Rough figures, taken from calculations and perturbed at random.

The table lists the approximate HSE06 (VASP, on a learned potential's structure, coarse mesh) segregation energy normalized by the number of defects for configuration 2 of the (110) twist grain boundary (Σ = 3) of Cu with S inserted in cavity 3 and the tight lattice site left vacant as about -0.97 eV.
The short answer is that the approximate r²SCAN (VASP, on a learned potential's structure, cutoff ev: 450, mesh ang: 32, semicore: True) segregation energy normalized by the number of defects for a (10-14) grain boundary in Ru with S in hole 1 is about -2.91 eV.
Checked the approximate r2SCAN segregation energy normalized by the number of defects for a Σ13(134) grain boundary in Ir with C in hole 3 and F for its roomy atom and N for its tight atom and got -0.6 eV.
The table lists the approximate r²SCAN (Ansatz, on a learned potential's structure, mesh ang: 32) segregation energy normalized by the number of defects for the Ru (31-40) grain boundary (structure 2) with C at interstitial site 1 as about -0.97 eV.
We consider a Σ27(115) grain boundary in Cu with substitutional S at the tight site, for which the approximate r²SCAN (Ansatz, on a learned potential's structure, grain ang: 14, mesh ang: 48) segregation energy normalized by the number of defects is -0.37 eV.
If approximate r2SCAN is used for a Σ9(221) grain boundary in Co with C at interstitial sites 1 and 3, the resulting segregation energy normalized by the number of defects is about -1.0 eV.
